All results below come from a machine-learned surrogate that estimates what the named method would give; none is a calculation or measurement. Some random noise has been added.

The ML-DFT-HSE06 functional places the complex binding energy (neutral defects, energy released on pairing) for the Se–Ag complex ($\mathrm{Se_{Si}}$–$\mathrm{Ag_{i}}$) in zincblende GeSi (F-43m, alloy with ordered site occupancy) at 0.6 eV.
Within the ML-DFT-HSE06 approximation, the binding energy E<sub>b</sub> (energy released on pairing) for neutral pair from neutral constituents for Au on Zn's site next to Na on Zn's site in zinc-blende ZnS (F-43m) takes the value 0.6 eV.
With exchange and correlation described by ML-DFT-r2SCAN, the dopant segregation energy (positive if the dopant prefers the semiconductor interior to every interface site) for interstitial Co at the interface that Si(001) forms with Lu (remark: an idealized interface) is -1.79 eV.
Applied to an interface holding P at a coverage of 1.08 ML between Au(001) and Al-terminated Nb<sub>2</sub>AlC(0001) (211 MAX structure) (remark: this method has passed no lab check, and failed one on pairs that react), ML-r2SCAN+rVV10 gives the impurity-modified work of separation as 1.3 J/m².
Checked the ML-DFT-r2SCAN relaxed work of separation (impurity left on the energetically preferred surface) for Au(111) on TiSi<sub>2</sub>(001) (C49 structure) with a sheet density of 1.2e15 H atoms per cm² trapped beneath the film (remark: not checked against measurements) and got about 1.0 J/m².
With ML-DFT-r2SCAN, the solute segregation energy (energy with the dopant at its preferred interface site less that with it in the semiconductor) for one Al atom in place of a host Si atom placed at the GdSi<sub>2</sub>-on-Si(001) interface (remark: an idealized interface) is about -1.36 eV.
This section concerns a pair made of an interstitial Ru atom and an interstitial Mo atom in zinc-blende ZnSe, whose binding energy (positive if they attract) (between neutral defects) in ML-DFT-HSE06 is about 2.1 eV.
The ML-DFT-r2SCAN value of the separation energy per unit area (after relaxation, impurity kept on the side that minimizes the energy) for TiN(110) (rock salt structure) covered first with 9.2 atoms/nm² of N and then with Ag(001) (remark: not checked against measurements) is about 1.19 J/m².
With ML-DFT-HSE06, the pair binding energy for neutral pair from neutral constituents (> 0 is attractive) for Mo on Si's site next to interstitial Mn in diamond cubic Si (Fd-3m) is about 2.2 eV.
Evaluating the binding energy (positive if they attract) (between neutral defects) for Bi on Ce's site next to Si on O's site in ceria (CeO2) (Fm-3m) with ML-DFT-HSE06 gives 2.8 eV.
Evaluating the dopant segregation energy (positive if the dopant prefers the semiconductor interior to every interface site) for one In atom in place of a host Si atom at the Si(111) face beneath a layer of YRh (remark: an idealized interface) with ML-DFT-r2SCAN gives -1.8 eV.
This section concerns beryllium substituting for silicon adjacent to vanadium in an interstitial position in zinc-blende SiGe (modeled as an ordered alloy), whose binding energy (positive if they attract) (between neutral defects) in ML-DFT-HSE06 is 2.1 eV.
Our ML-DFT-HSE06 estimate of the complex binding energy (positive = bound) for neutral defects for the O_{Si}–Au_{i} center in Si is about 2.2 eV.
The value we adopt for the ML-r2SCAN+rVV10 relaxed interfacial work of separation of the interface between Sb(0001) and C-terminated W<sub>2</sub>C(110) (ζ-Fe2N structure) containing O at 10.0 atoms per nm² (remark: this method has passed no lab check, and failed one on pairs that react) is 0.2 J/m².
The ML-DFT-HSE06 number for the pair binding energy (neutral pair from neutral constituents, isolated defects minus complex) of a pair made of a fluorine interstitial and a vanadium interstitial in rutile germanium dioxide (P4_2/mnm) is 4.54 eV.
The short answer is that the ML-DFT-HSE06 binding energy (positive if they attract) (between neutral defects) for the Nb_{Ge}–Bi_{Si} complex in zinc-blende Si0.5Ge0.5 (ordered alloy) is about 1.68 eV.
